# Neural-network predictions (not simulated directly)

Task: estimate the ML-r2SCAN+rVV10 result for a stack of two AgCuP2S6 monolayers (remark: this method failed a lab check).
Answer: reversible work of separation per unit interface area 0.262 J m-2